Values estimated by a neural network for possibly hypothetical materials:

With ML-DFT-HSE06, we obtain for La$_{3}$ZnSi$_{2}$O$_{8}$ (C2/c) an ε$_{∞}$ of 4.4. Calculations on amorphous Ca48Si41Y11 oxide with ML-r2SCAN+rVV10 (remark: a learned potential made the glass) yield a formation energy of -3.3 eV atom⁻¹.